Machine-learning estimates, not calculations

- Pmmn Cu3Sn(100) on Pnma Cr3C2(001): estimated r2SCAN+rVV10 work of separation 3.1 J/m²
- CrB-type NiB(010) covered by hexagonal Cr₂AlC(0001): estimated r2SCAN+rVV10 work of separation 4.5 J/m²
- M'-GdTaO₄(001) covered by TaN(10-11) (P-6m2): estimated r2SCAN+rVV10 (remark: this method failed a lab check: work of separation) work of separation 2.6 J/m²
- cubic CdSe(110) covered by orthorhombic HfSi₂(010): estimated r2SCAN+rVV10 (remark: this method failed a lab check: work of separation) work of separation 1.5 J/m²